* RuMn$_3$S$_6$ (R$\bar{3}$, #148), (13$\bar{4}$1) face: ML-r2SCAN surface energy 0.53 J/m2
* Be2C (Fm-3m), Al on Be's site: ML-r²SCAN with HSE06 band edges (remark: further charges may be stable) transition level above valence band (+1/0) 1.87 eV
* Re (P63/mmc), dilute Zn solute: ML-r2SCAN heat of solution from its element 0.69 eV
* Sc2Pt2Ir3 (R-3m): ML-r2SCAN bulk modulus 225 GPa